| formula | space group | system | theory | remark | result |
|---|---|---|---|---|---|
| orthorhombic Mn2CrTe3 | Ibam, No. 72 | - | ML-G0W0 with spin-orbit coupling | - | predicted band gap 1.6 eV |
| trigonal Nb5WPd2 | P3121, No. 152 | - | ML-DFT-r2SCAN | - | bulk elastic modulus 208 GPa |
| amorphous Hf80Si20 oxynitride with 39% N | - | - | ML-r2SCAN+rVV10 | a learned potential made the glass | Young's modulus 155 GPa |
| trigonal Au3AsS4 | P-3m1, No. 164 | - | ML-DFT-HSE06 | - | predicted band gap 1.5 eV |
| triclinic C14H20O3 | P-1, No. 2 | neutral point defect v_O, O-rich regime | ML-DFT-r2SCAN | - | defect formation enthalpy ΔHf 2.7 eV |
| rhombohedral BeZnAg12F16 | R-3, No. 148 | - | ML-DFT-HSE06 | - | high-frequency dielectric constant ε∞ 3.2 |
| monoclinic Na3(C2H4)(BH4)3 | P21, No. 4 | - | ML-DFT-HSE06 | - | high-frequency dielectric constant ε∞ 2.3 |
| monoclinic MgBi2O(PO4)2 | C2/m, No. 12 | - | ML-DFT-r2SCAN | - | mh 2.2 m0 |
| In0.125Al0.5625Ga0.3125N/In0.1875Al0.8125N on GaN(0001) | - | - | ML-HSE06 with spin–orbit coupling | this method failed a lab check | barrier height for electrons going from In0.125Al0.5625Ga0.3125N to In0.1875Al0.8125N 0.1 eV |
| Ca5Ge3 on Si(110) | - | - | ML-r2SCAN with HSE06 band edges | this method failed a lab check | Schottky barrier height for electrons 0.6 eV |
| SiCN:H glass (16 at.% Si, 51 at.% C, 14 at.% N and 19 at.% H, 2.272 g/cc) | - | - | ML-r2SCAN+rVV10 | a learned potential made the glass | formation energy 0.0 eV/atom |
| hexagonal Ca5Ge3 | P63/mcm, No. 193 | - | ML-DFT-r2SCAN | - | orientation-averaged linear expansion coefficient α(300 K) 16 ppm/K |